Estimates from a network trained on simulations

When a neutral vacancy on the O sublattice (VO) in SrLa2O4 (I-42d, no. 122) (O-rich) is calculated with ML-r²SCAN, the defect formation enthalpy ΔH_f is 6.75 eV.